ML-r²SCAN+rVV10 gives K<sub>2</sub>ZrSe<sub>2</sub>O (C2/c, no. 15) an average electron effective mass of 1.29 m_e.
ML-DFT (r2SCAN) predicts that Rb<sub>7</sub>AsC<sub>2</sub>O<sub>6</sub>F<sub>8</sub> (C2/c, no. 15) has an average electron effective mass of 0.79 m_e.
ML-DFT (r2SCAN) gives NaZnScF<sub>6</sub> (P-31c, no. 163) an average electron effective mass of 1.40 m_e.
ML-r²SCAN+rVV10 gives NpHSCl (R3m, no. 160) an average electron effective mass of 10.4 m_e.
ML-r²SCAN+U gives CuNiP2O7 (C2) an average electron effective mass of 14.3 m_e.
ML-DFT (r2SCAN) predicts that RbSeO<sub>2</sub>H (P2<sub>1</sub>/m, no. 11) has an average electron effective mass of 0.96 m_e.
ML-r²SCAN+rVV10 predicts that TaHTe2 (R3m) has an average electron effective mass of 0.49 m_e.
ML-DFT (r2SCAN) predicts that SrGe(SO<sub>4</sub>)<sub>3</sub> (C2/m, no. 12) has an average electron effective mass of 0.90 m_e.
ML-r²SCAN+U+rVV10 predicts that Mg(OH)F (R3m) has an average electron effective mass of 0.50 m_e.
ML-r²SCAN+rVV10 gives Bi<sub>2</sub>Te<sub>2</sub>P<sub>3</sub>Se<sub>3</sub>I<sub>5</sub> (Cmcm, no. 63) an average electron effective mass of 0.47 m_e.
ML-r²SCAN+rVV10 predicts that RaGa<sub>2</sub>Br<sub>6</sub> (R3, no. 146) has an average electron effective mass of 0.93 m_e.
ML-r²SCAN+rVV10, without spin-orbit coupling, over all directions gives NbAlO4 (I41/amd) an average electron effective mass of 1.89 m_e.